Estimated by a model fitted to DFT

ML-predicted r2SCAN+rVV10 run on film of Immm V₃B₄(001) on Pm3̄m AuZn(110) finished: work of separation = 3.2 J/m²
ML-predicted r2SCAN+rVV10 run on P63/mmc BN(0001) on P-3m1 CaMg2N2(0001) finished: work of separation = 0.4 J/m²
ML-predicted r2SCAN+rVV10 run on rhenium(0001)/tungsten disilicide (101) (molybdenum disilicide type) interface (remark: this method has passed no lab check, and failed one on pairs that react) finished: work of separation = 4.5 J/m²
ML-predicted r2SCAN+rVV10 run on film of P4/mmm Sr₂Nb₅O₉(001) on I4/m digallium pentatelluride (121) (remark: this method failed a lab check: work of separation) finished: work of separation = 1.1 J/m²
ML-predicted r2SCAN+rVV10 run on Sn(100) on SiO2(100) (rutile structure) (remark: this method failed a lab check: a work of adhesion's change between two substrates) finished: work of separation = 0.4 J/m²
ML-predicted r2SCAN+rVV10 run on film of P6̄m2 zirconium monotelluride (112̄0) on Pm3̄m PrMg(100) finished: work of separation = 1.7 J/m²
ML-predicted r2SCAN+rVV10 run on Fm-3m K2Te(110) on Fm-3m PbS(100) finished: work of separation = 0.4 J/m²
ML-predicted r2SCAN+rVV10 run on palladium(111)/Al-terminated aluminum diboride (0001) (aluminium diboride type) interface (remark: this method has passed no lab check, and failed one on pairs that react) finished: work of separation = 4.9 J/m²
ML-predicted r2SCAN+rVV10 run on film of Fd3̄m LaNi₂(100) on Pnma Pt₃Ge₂(101) finished: work of separation = 3.1 J/m²
ML-predicted r2SCAN+rVV10 run on film of I4/mmm TiGa₃(112) on F4̄3m copper(I) chloride (110) (remark: this method failed a lab check: work of separation) finished: work of separation = 1.1 J/m²
ML-predicted r2SCAN+rVV10 run on Cmcm VB(010) on I41/amd LuPO4(110) (remark: this method failed a lab check: work of separation) finished: work of separation = 1.4 J/m²
ML-predicted r2SCAN+rVV10 run on film of P4₂/nmc hafnium oxide (100) on Pa3̄ platinum diarsenide (110) finished: work of separation = 1 J/m²
ML-predicted r2SCAN+rVV10 run on lithium(110)/titanium dioxide (100) (rutile structure) interface (remark: this method failed a lab check: a work of adhesion's change between two substrates) finished: work of separation = 1.8 J/m²
ML-predicted r2SCAN+rVV10 run on film of P6₃/mmc rhenium(0001) on I4/mcm copper dialuminide (110) finished: work of separation = 4.5 J/m²
ML-predicted r2SCAN+rVV10 run on film of Pm3̄m strontium titanate (100) on Fm3̄m silver chloride (100) finished: work of separation = 1.1 J/m²
ML-predicted r2SCAN+rVV10 run on film of Im3̄m niobium(100) on P2₁3 ruthenium monosilicide (100) (remark: this method failed a lab check: work of separation) finished: work of separation = 4.8 J/m²